Neural-network predictions (not first-principles results)

* MnGa<sub>2</sub>Sb<sub>2</sub>(PO<sub>4</sub>)<sub>6</sub> (P2<sub>1</sub>), for T = 300 K: ML-r2SCAN+U κ<sub>lat</sub> without phonon-isotope scattering 1.82 W/mK
* Na<sub>3</sub>Y(CO<sub>3</sub>)<sub>3</sub> (Ama2), for T = 300 K: ML-DFT-r2SCAN κ<sub>lat</sub> without phonon-isotope scattering 1.05 W/mK